Learned estimates of DFT results for real and hypothetical materials (not calculations)

Be9B60O20 (P21) / ML-r²SCAN / shear modulus 186 GPa
Sb solute in Ru at 550 K / ML-r²SCAN / free energy of grain boundary segregation -0.78 eV
amorphous Si50Al31Sr19 oxynitride with 11% N / ML-r²SCAN+rVV10 (remark: a learned potential made the glass) / energy of formation -2.91 eV/atom
Ba(110) on TiO2-ended SrTiO3(001) (cubic perovskite structure) / ML-r²SCAN+rVV10 with HSE06 band edges / Schottky barrier to the conduction band -0.17 eV
Si₂Ge₂N₃O₃ (R3̄), temperature: 300 / ML-r²SCAN+rVV10 / Tr(κL)/3 of the isotopically pure material at room temperature (BTE, r2SCAN functional) 41 W/(m·K)
Lu₅Si₃ in contact with InAs(110) / ML-r²SCAN / interface energy per unit area -0.67 J/m^2
AlGa3N4 (P-43m) / ML-r²SCAN / ion-clamped dielectric constant (r²SCAN) 5.09
hafnium niobium oxide (HfNbO₄) (P2₁) / ML-r²SCAN / orientation-averaged linear expansion coefficient α(300 K) 4.5 10⁻⁶/K
ordered Mg₀.₉₃₇₅Zn₀.₀₆₂₅S (Cmm2) / ML-r²SCAN / E_form -1.60 eV/atom
ZnCo8 (I4/mmm) / ML-r²SCAN / ħω_p 6.19 eV
SrGe₀.₇₅Ti₀.₂₅O₃/YScO₃ heterojunction, coherently strained to (001)-oriented KTaO₃ / an ML model of a dielectric-dependent hybrid with spin–orbit coupling (remark: this method failed a lab check) / valence band lineup (SrTi₀.₂₅Ge₀.₇₅O₃ measured from YScO₃) 0.20 eV
75SiO₂-25MgO glass (mol%) / ML-HSE (remark: a learned potential made the glass) / estimated energy gap including band tails 5.60 eV